Learned estimates of DFT results (not calculations).

[ML-r²SCAN+U+rVV10] Na2KCoCl6 (space group Immm): effective mass of a hole (m*h) = 4 m_e
[ML-r²SCAN] YPd₂Ga (space group Fm3̄m, #225), Ga_Y–Y_Ga double antisite, charge: 0: energy required to interchange two atoms on nearby lattice sites = 0.9 eV
[ML-r²SCAN+U] (101)-oriented KYHfS₄ surface (space group Cmcm, #63): specific surface energy = 0.5 J m⁻²
[ML-r²SCAN with HSE06's shift] melt-quenched amorphous YSiON (27.7 at.% Y, 12.4 at.% Si, 46.7 at.% O and 13.2 at.% N) (remark: a learned potential made the glass; this method failed a lab check): estimated E_Tauc = 4.3 eV
[ML-HSE06 + SOC] Al₀.₁₈₇₅Ga₀.₈₁₂₅As₀.₃₁₂₅Sb₀.₆₈₇₅–GaSb heterointerface (substrate: ZnSe₀.₂₅Te₀.₇₅(001)) (remark: this method failed a lab check): barrier height for electrons going from Al₀.₁₈₇₅Ga₀.₈₁₂₅As₀.₃₁₂₅Sb₀.₆₈₇₅ to GaSb = 0.2 eV
[ML-HSE06] kesterite-type Cu₂MgSnSe₄, Cr atom occupying a Sn lattice site (CrSn) (remark: further charges may be stable): charge-state transition level (0/−1) referenced to the VBM = 0.6 eV
[ML-HSE06+D3] Sr₃WN₄ (space group Cmcm, #63): estimated Eg = 3.0 eV
[an ML model of a dielectric-dependent hybrid + SOC] La₀.₅Bi₀.₅Al₀.₂₅Sc₀.₇₅O₃–La₀.₅Y₀.₅Sc₀.₇₅In₀.₂₅O₃ heterointerface (substrate: KTaO₃(001)) (remark: this method failed a lab check): barrier height for holes going from La₀.₅Bi₀.₅Al₀.₂₅Sc₀.₇₅O₃ to La₀.₅Y₀.₅Sc₀.₇₅In₀.₂₅O₃ = 0.8 eV
[ML-r²SCAN+rVV10 with HSE06 band edges] I4/mmm MoSi2(110) on Fd-3m La2Zr2O7(110), fit 2 (remark: this method failed a lab check): electron barrier height = 1.9 eV
[ML-r²SCAN with HSE06's shift] melt-quenched amorphous hafnium silicon strontium oxide (Si/(Hf+Si+Sr) = 0.35, Sr/(Hf+Si+Sr) = 0.07) (remark: a learned potential made the glass; this method failed a lab check): estimated E_Tauc = 5.8 eV
[ML-r²SCAN] Ta2Fe3Rh (space group P63/mmc), (10-10) surface: workfunction = 4.3 eV
[ML-r²SCAN] melt-quenched amorphous AlHfYON (20.3 at.% Al, 10.2 at.% Hf, 8.6 at.% Y, 55.5 at.% O and 5.5 at.% N) (remark: a learned potential made the glass): static dielectric constant ε0 = 14
[ML-r²SCAN+rVV10 with HSE06 band edges] cubic Nb₃Pt (111) on top of orthorhombic CaTiO₃ (010) (remark: this method failed a lab check): electron barrier height = 0.3 eV
[ML-r²SCAN on a learned potential's paths] Ba₃Sn₂O₇ (space group Cmcm, #63), O vacancy (V_O) diffusion, ion charge: -2, path: the easiest: activation barrier for hopping = 0.6 eV
[ML-r²SCAN+rVV10] melt-quenched amorphous Sb-Ag-Se (26 at.% Ag and 22 at.% Se, balance Sb) (remark: a learned potential made the glass): elastic modulus (E) = 36 GPa
[ML-r²SCAN+rVV10] R-3c Ni3C(01-12) on Fm-3m NiSi2(111) (remark: this method failed a lab check): work of separation = 3.9 J m⁻²